At the ML-r2SCAN+rVV10 level, the (In_Ga + Ga_In) defect complex in ordered In0.5Ga0.5Se in No. 160 (charge: 0) shows a formation energy of a close antisite pair of 0.3 eV.
At the ML-DFT (r2SCAN) level, Nb2Mn4Si5 in No. 72 shows a bulk modulus B0 of 156 GPa.
At the ML-r2SCAN+rVV10 level, a-B0.41Si0.32Ti0.27O1.79 (remark: a learned potential made the glass) shows a material density of 2.5 g cm⁻³.
According to ML-hybrid DFT (HSE06), BaCdTiTe4 in No. 40 has an estimated E_gap of 1.7 eV.
According to ML-DFT (r2SCAN), Y2C deposited on GaN(000-1) has an interface energy per unit area of -1.2 J m-2.
At the ML-DFT (r2SCAN) level, a neutral Al vacancy in AlZr4C3 in P63/mmc (Al-rich) shows an E_form of 2.5 eV.
According to ML-r2SCAN+rVV10 with HSE06 band edges, NbAs2(20-1) (C2/m)/CdAs2(100) (I4122) (remark: this method failed a lab check) has a Schottky barrier height for electrons of 0.3 eV.
According to ML-r2SCAN+rVV10, AlGaTe2P2 in No. 2 has a heat of formation of -0.3 eV atom⁻¹.